A fitted model's guesses for real and hypothetical materials (not first-principles results).

C<sub>15</sub>H<sub>18</sub>N<sub>2</sub>O<sub>4</sub> (space group P-1); ML-HSE06; estimated bandgap energy 3.62 eV